Values estimated by a neural network (not calculations):

When the SiGe3–a-Y0.8Si0.2O1.6 interface is calculated with ML-r2SCAN with hybrid band edges (remark: a learned potential made the glass; this method failed a lab check), the electron barrier is 2.60 eV. We ran ML-r2SCAN with hybrid band edges on the Si–a-Ga0.8Hf0.2O1.6 interface (remark: a learned potential made the glass; this method failed a lab check) and found that its electron barrier is -0.08 eV. When the GaSb–a-NbLuO4 interface is calculated with ML-r2SCAN with hybrid band edges (remark: a learned potential made the glass; this method failed a lab check), the electron barrier is 1.30 eV. We ran ML-r2SCAN with hybrid band edges on the SiGe3–a-Si0.9Y0.1O1.95 interface (remark: a learned potential made the glass; this method failed a lab check) and found that its electron barrier is 3.78 eV. When the GaAs–a-Nb0.6Zr0.4O2.3 interface is calculated with ML-r2SCAN with hybrid band edges (remark: a learned potential made the glass; this method failed a lab check), the electron barrier is 0.80 eV. When the Ga2AsSb–a-Ta2Ti2O9 interface is calculated with ML-r2SCAN with hybrid band edges (remark: a learned potential made the glass; this method failed a lab check), the electron barrier is 1.28 eV. When the Ge–a-Sr0.7Ge0.3O1.3 interface is calculated with ML-r2SCAN with hybrid band edges, after melting in r2SCAN (remark: this method failed a lab check), the electron barrier is 1.96 eV. We ran ML-r2SCAN with hybrid band edges on the GaN–a-Al0.5Ga0.5O0.91N0.39 interface (remark: a learned potential made the glass; this method failed a lab check) and found that its electron barrier is 1.01 eV. We ran ML-r2SCAN with hybrid band edges on the 4H-SiC–a-Ga0.9Y0.1O0.91N0.39 interface (remark: a learned potential made the glass; this method failed a lab check) and found that its electron barrier is -1.08 eV. We ran ML-r2SCAN with hybrid band edges on amorphous Y0.5Ta0.5O1.71N0.19 on GaN (remark: a learned potential made the glass; this method failed a lab check) and found that its electron barrier is 1.32 eV. We ran ML-r2SCAN with hybrid band edges on the 4H-SiC–a-Sn0.6Zr0.4O2 interface (remark: a learned potential made the glass; this method failed a lab check) and found that its electron barrier is -1.09 eV. We ran ML-r2SCAN with hybrid band edges on the 4H-SiC–a-Ti0.6Lu0.4O1.8 interface (remark: a learned potential made the glass; this method failed a lab check) and found that its electron barrier is -0.26 eV.